Surrogate-model predictions

At the ML-HSE06 level, the Cd_In-V_In complex in InGaZnO4 [P2/m] (an ordered alloy) shows a charge-neutral pair binding energy of 0.83 eV.